ML-DD-RSH-CAM gives a substitutional Au impurity at the Bi site in bixbyite-type bismuth oxide (remark: further charges may be stable) a (+1/0) donor level above the valence band of 1.10 eV.
ML-HSE06 predicts that a substitutional Ga impurity at the Zn site in ZnNaP in P4/nmm (remark: further charges may be stable) has a (+1/0) donor level above the valence band of 1.56 eV.
ML-r²SCAN with HSE06 band edges gives a substitutional Cl impurity at the O site in Ge3O4 in P42/mbc (remark: further charges may be stable) a (+1/0) donor level above the valence band of 2.29 eV.
ML-DD-RSH-CAM predicts that a Si-on-Hg antisite in Sc2HgSiO6 in C2/c (remark: further charges may be stable) has a (+1/0) donor level above the valence band of 4.01 eV.
ML-r²SCAN with HSE06 band edges gives the O self-interstitial in Ba3Nb2O18V4 in P-1 (remark: further charges may be stable) a (+1/0) donor level above the valence band of 1.52 eV.
ML-r²SCAN with HSE06 band edges gives Sr on Ag's site in Ca2AgBiS4 in Fmm2 (remark: further charges may be stable) a (+1/0) donor level above the valence band of 1.27 eV.
ML-r²SCAN with HSE06 band edges gives a substitutional Br impurity at the O site in Bi2DyO4I in P4/mmm (remark: further charges may be stable; 4f levels left out) a (+1/0) donor level above the valence band of 2.18 eV.
ML-HSE06 gives a substitutional Te impurity at the Sb site in calcium pyroantimonate in Imma (remark: further charges may be stable) a (+1/0) donor level above the valence band of 3.20 eV.
ML-DD-RSH-CAM gives a missing H atom in CaBa3H2S3 in R-3m (remark: further charges may be stable) a (+1/0) donor level above the valence band of 3.16 eV.
ML-HSE06 predicts that Mg on Sc's site in Li2ScIO6 in R3 (remark: further charges may be stable) has a (+1/0) donor level above the valence band of 0.45 eV.
ML-HSE06 gives Sn on Mg's site in Mg2SnSiP4 in I-4 (remark: further charges may be stable) a (+1/0) donor level above the valence band of 1.72 eV.
ML-HSE06 gives Co on O's site in SnGeO4 in I41md (remark: further charges may be stable) a (+1/0) donor level above the valence band of 2.39 eV.
ML-HSE06 gives Sb on Se's site in CsCoRhSe3 in P21/m (remark: further charges may be stable) a (+1/0) donor level above the valence band of 0.26 eV.
ML-HSE06 predicts that a substitutional Nb impurity at the Zr site in zirconia in Pbca (remark: further charges may be stable) has a (+1/0) donor level above the valence band of 3.79 eV.
ML-HSE06 gives a substitutional La impurity at the Ca site in AgCaSb in Pnma (remark: further charges may be stable) a (+1/0) donor level above the valence band of 0.34 eV.
ML-HSE06 predicts that a substitutional C impurity at the P site in CaSrP2 in P-62m (remark: further charges may be stable) has a (+1/0) donor level above the valence band of 0.53 eV.